Estimated by a model fitted to DFT

surrogate r²SCAN+rVV10 predicts that perovskite Ti3AlC(110) grown on hexagonal LaSeF(10-10) (remark: this method failed a lab check: work of separation) has a work of separation of 1.54 J/m².